crystal & method & remark & barrier height for holes going from the first layer to the second layer [eV] \\
\hline
β-AlGaO3/β-Al0.75In0.25GaO3 on β-In0.25Ga1.75O3(010) & an ML model of a dielectric-dependent hybrid + spin-orbit coupling & this method failed a lab check & 0.0 \\
β-Al$_{1.5}$In$_{0.25}$Ga$_{0.25}$O$_3$/β-AlGaO$_3$ heterojunction, strained to β-Al$_{0.5}$Ga$_{1.5}$O$_3$ ($\bar{2}$01) & an ML model of a dielectric-dependent hybrid + spin-orbit coupling & this method failed a lab check & 0.1 \\
β-Al1.5In0.5O3/β-Al0.75In0.25GaO3 on β-Al0.5Ga1.5O3(001) & an ML model of a dielectric-dependent hybrid + spin-orbit coupling & this method failed a lab check & -0.2 \\
β-Al$_{1.25}$Ga$_{0.75}$O$_3$/β-Al$_{1.25}$In$_{0.25}$Ga$_{0.5}$O$_3$ heterojunction, strained to β-Al$_{1.25}$In$_{0.25}$Ga$_{0.5}$O$_3$ (001) & an ML model of a dielectric-dependent hybrid + spin-orbit coupling & this method failed a lab check & 0.0 \\
SrZr$_{0.25}$Sn$_{0.75}$O$_3$/LaScO$_3$ heterojunction, strained to SrTiO$_3$ (001) & an ML model of a dielectric-dependent hybrid + spin-orbit coupling & this method failed a lab check & -0.8 \\
PbZr$_{0.75}$Ti$_{0.25}$O$_3$/SrZrO$_3$ heterojunction, strained to Ba$_{0.5}$Pb$_{0.5}$SnO$_3$ (001) & an ML model of a dielectric-dependent hybrid + spin-orbit coupling & this method failed a lab check & 1.2 \\
NaTa$_{0.25}$Sb$_{0.75}$O$_3$/KNbO$_3$ heterojunction, strained to PrScO$_3$ (001) & an ML model of a dielectric-dependent hybrid + spin-orbit coupling & this method failed a lab check & -0.5 \\
PbTiO$_3$/K$_{0.5}$Ag$_{0.5}$NbO$_3$ heterojunction, strained to Ba$_{0.5}$Pb$_{0.5}$SnO$_3$ (001) & an ML model of a dielectric-dependent hybrid + spin-orbit coupling & this method failed a lab check & 0.6 \\
Y0.5Bi0.5ScO3/CaSnO3 on PbTiO3(001) & an ML model of a dielectric-dependent hybrid + spin-orbit coupling & this method failed a lab check & 1.8 \\
Sr$_{0.5}$Pb$_{0.5}$Zr$_{0.5}$Sn$_{0.5}$O$_3$/BaZr$_{0.25}$Ti$_{0.75}$O$_3$ heterojunction, strained to Ba$_{0.5}$Pb$_{0.5}$SnO$_3$ (001) & an ML model of a dielectric-dependent hybrid + spin-orbit coupling & this method failed a lab check & 0.5 \\
Sr$_{0.5}$Pb$_{0.5}$Sn$_{0.75}$Ti$_{0.25}$O$_3$/PbTiO$_3$ heterojunction, strained to KNbO$_3$ (001) & an ML model of a dielectric-dependent hybrid + spin-orbit coupling & this method failed a lab check & -0.4 \\
PbTi$_{0.25}$Ge$_{0.75}$O$_3$/SrSn$_{0.5}$Ge$_{0.5}$O$_3$ heterojunction, strained to KTaO$_3$ (001) & an ML model of a dielectric-dependent hybrid + spin-orbit coupling & this method failed a lab check & 1.2 \\
KNbO$_3$/BaHf$_{0.25}$Ti$_{0.75}$O$_3$ heterojunction, strained to La$_{0.5}$Y$_{0.5}$Ga$_{0.75}$In$_{0.25}$O$_3$ (001) & an ML model of a dielectric-dependent hybrid + spin-orbit coupling & this method failed a lab check & 0.0 \\
β-Al$_{1.5}$Ga$_{0.5}$O$_3$/β-Al$_{0.25}$In$_{0.25}$Ga$_{1.5}$O$_3$ heterojunction, strained to β-Al$_{0.5}$Ga$_{1.5}$O$_3$ ($\bar{2}$01) & an ML model of a dielectric-dependent hybrid + spin-orbit coupling & this method failed a lab check & -0.5 \\
β-In$_{0.25}$Ga$_{1.75}$O$_3$/β-Al$_{1.25}$In$_{0.25}$Ga$_{0.5}$O$_3$ heterojunction, strained to β-In$_{0.25}$Ga$_{1.75}$O$_3$ (001) & an ML model of a dielectric-dependent hybrid + spin-orbit coupling & this method failed a lab check & 0.2 \\
CaHfO$_3$/Ba$_{0.5}$Ca$_{0.5}$Sn$_{0.75}$Ti$_{0.25}$O$_3$ heterojunction, strained to KTa$_{0.5}$Nb$_{0.5}$O$_3$ (001) & an ML model of a dielectric-dependent hybrid + spin-orbit coupling & this method failed a lab check & 0.1 \\